Estimates for ideal, clean interfaces

When hexagonal PdTe(0001) on top of tetragonal MnAl(201) is calculated with ML-r2SCAN+rVV10, the W_sep is 2.6 J/m2.